# Output of a DFT surrogate for possibly hypothetical materials (not first-principles results)

When amorphous Si<sub>0.89</sub>Ca<sub>0.11</sub>O<sub>0.5</sub>N<sub>0.93</sub> is calculated with ML-r2SCAN+rVV10 (remark: a learned potential made the glass), the density is 2.9 g/cm³.

When amorphous Al<sub>2</sub>O<sub>3</sub>-TiO<sub>2</sub>-ZrO<sub>2</sub>-SiO<sub>2</sub> (molar ratio 44.9:23.2:21.7:10.1) is calculated with ML-r2SCAN+rVV10 (remark: a learned potential made the glass), the density is 3.7 g/cm³.

We ran ML-r2SCAN+rVV10 on amorphous S<sub>64</sub>Ge<sub>28</sub>As<sub>8</sub> (remark: a learned potential made the glass) and found that its density is 2.8 g/cm³.

We ran ML-r2SCAN+rVV10 on amorphous ZrO<sub>2</sub>-HfO<sub>2</sub>-La<sub>2</sub>O<sub>3</sub> (molar ratio 63.7:26.4:9.9) (remark: a learned potential made the glass) and found that its density is 6.6 g/cm³.

We ran ML-r2SCAN+rVV10 on amorphous Se<sub>43</sub>Ga<sub>29</sub>Ge<sub>28</sub> (remark: a learned potential made the glass) and found that its density is 4.9 g/cm³.

We ran ML-r2SCAN+rVV10 on amorphous MgO-doped ZnO (20 mol% MgO) (remark: a learned potential made the glass) and found that its density is 5.0 g/cm³.

We ran ML-r2SCAN+rVV10 on amorphous SiO<sub>2</sub>-ZnO-B<sub>2</sub>O<sub>3</sub> (molar ratio 59.3:30.8:9.9) (remark: a learned potential made the glass) and found that its density is 2.8 g/cm³.

When amorphous Te<sub>48</sub>S<sub>44</sub>Ge<sub>8</sub> is calculated with ML-r2SCAN+rVV10 (remark: a learned potential made the glass), the density is 4.3 g/cm³.

When amorphous In<sub>2</sub>O<sub>3</sub>-SnO<sub>2</sub>-Ga<sub>2</sub>O<sub>3</sub>-ZnO (molar ratio 54.4:32:5.6:8) is calculated with ML-r2SCAN+rVV10 (remark: a learned potential made the glass), the density is 6.7 g/cm³.

When amorphous Pb62Nb25La7B6 oxide is calculated with ML-r2SCAN+rVV10 (remark: a learned potential made the glass), the density is 7.1 g/cm³.

When amorphous TiO<sub>2</sub>-SnO<sub>2</sub>-ZnO (molar ratio 58:32:10) is calculated with ML-r2SCAN+rVV10 (remark: a learned potential made the glass), the density is 5.0 g/cm³.

When amorphous Zr81W19 is calculated with ML-r²SCAN (remark: a learned potential made the glass), the density is 8.3 g/cm³.